These calculated values have been blurred a little, so none is exact

1. rocksalt titanium(IV) carbide, Ti-vacancy-assisted migration of Ti-site Si: approximate r²SCAN (remark: The C atoms round a vacancy of Ti can bond to each other in many ways, of which a search meets only some) migration barrier (in all three dimensions) 5.79 eV
2. anatase titanium(IV) oxide, Au hopping between interstitial positions, q = +1: approximate r²SCAN migration barrier (in all three dimensions) 1.08 eV